Machine-learning estimates, not calculations

Calculations on NbAs(001)/Ba3As14(010) with surrogate r2SCAN+rVV10 (remark: this method failed a lab check: work of separation) yield a W_sep of 2.35 J/m2.
Calculations on NiSi(001)/NbB2(0001) with surrogate r2SCAN+rVV10 yield a W_sep of 4.4 J/m2.
Calculations on P-6m2 NbN(10-11) on Pnma GeSe(100) with surrogate r2SCAN+rVV10 (remark: this method failed a lab check: work of separation) yield a W_sep of 2.36 J/m2.
Calculations on Ag2SO4(001)/ZnGa2O4(111) with surrogate r2SCAN+rVV10 yield a W_sep of 1.59 J/m2.
With surrogate r2SCAN+rVV10, we obtain for hexagonal NbN(10-10)/PtCoO2(01-12) a W_sep of 2.62 J/m2.
Calculations on Fm-3m PtIn2(110) on Pm-3m KMgH3(110) with surrogate r2SCAN+rVV10 (remark: this method failed a lab check: work of separation) yield a W_sep of 0.99 J/m2.
Calculations on Pm-3m SrMg(111) on P3121 GeO2(10-10) with surrogate r2SCAN+rVV10 (remark: this method failed a lab check: work of separation) yield a W_sep of 3.93 J/m2.
With surrogate r2SCAN+rVV10, we obtain for monoclinic HfZrO4(102) [ferroelectric hafnia (210)]/HfO2(011) (Pbca) a W_sep of 3.53 J/m2.
Calculations on Pnma Fe3C(110) on P4/mbm Mo3B2(100) with surrogate r2SCAN+rVV10 yield a W_sep of 4.51 J/m2.
Calculations on LaSn3(110)/TeO3(01-12) with surrogate r2SCAN+rVV10 (remark: this method failed a lab check: work of separation) yield a W_sep of 3.88 J/m2.
Calculations on I41md NbAs(001) on P63/mmc ZrNi3(10-10) with surrogate r2SCAN+rVV10 yield a W_sep of 4.82 J/m2.
Calculations on Pd(111) on TiSi(001) (FeB structure) with surrogate r2SCAN+rVV10 (remark: this method has passed no lab check, and failed one on pairs that react) yield a W_sep of 4.19 J/m2.
Calculations on TiSe(10-10)/HoTe(100) with surrogate r2SCAN+rVV10 yield a W_sep of 0.77 J/m2.
Calculations on tetragonal MoO2(100)/Ta2Se3(10-1) with surrogate r2SCAN+rVV10 yield a W_sep of 0.4 J/m2.
Calculations on P-3m1 PtTe2(0001) on P-3m1 La2O3(01-11) with surrogate r2SCAN+rVV10 (remark: this method failed a lab check: work of separation) yield a W_sep of 0.49 J/m2.
Calculations on Pd3Te2(021)/PaIr3(100) with surrogate r2SCAN+rVV10 yield a W_sep of 2.84 J/m2.
With surrogate r2SCAN+rVV10, we obtain for Sr(111) on top of TiAl-ended Ti3AlN(001) (remark: this method has passed no lab check, and failed one on pairs that react) a W_sep of 1.41 J/m2.
Calculations on TaSb2(001)/MgF2(100) with surrogate r2SCAN+rVV10 (remark: this method failed a lab check: work of separation) yield a W_sep of 0.61 J/m2.
With surrogate r2SCAN+rVV10, we obtain for Ta(110) on Ga2O3(010) (β-gallia structure) (remark: this method failed a lab check: a work of adhesion's change between two substrates) a W_sep of 3.53 J/m2.
With surrogate r2SCAN+rVV10, we obtain for MgCu2(100)/LuRh2(100) a W_sep of 3.33 J/m2.
With surrogate r2SCAN+rVV10, we obtain for Pm-3m BaMoO3(110) on Fm-3m SnTe(110) (remark: this method failed a lab check: work of separation) a W_sep of 0.62 J/m2.
With surrogate r2SCAN+rVV10, we obtain for Ga3PO7(11-20)/BaMg2Bi2(10-11) a W_sep of 2.05 J/m2.
Calculations on PdHg(101)/Ta5Si3(110) with surrogate r2SCAN+rVV10 yield a W_sep of 3.18 J/m2.
Calculations on Fe(110) on ZrO2(101) (tetragonal zirconia structure) with surrogate r2SCAN+rVV10 (remark: this method failed a lab check: a work of adhesion's change between two substrates) yield a W_sep of 1.78 J/m2.